Estimates for ideal, clean interfaces

We ran estimated r2SCAN+rVV10 on NiSi₂(111) (Fm-3m) on top of Nb₃S₄(10-10) (P6₃/m) and found that its work of separation is 1.64 J/m². When the Co(0001)/VSi-terminated V₃Si(001) (A15 structure) interface is calculated with estimated r2SCAN+rVV10 (remark: this method has passed no lab check, and failed one on pairs that react), the work of separation is 4.69 J/m². We ran estimated r2SCAN+rVV10 on the Ag(111)/PdSi(111) (MnP structure) interface (remark: this method has passed no lab check, and failed one on pairs that react) and found that its work of separation is 2.06 J/m².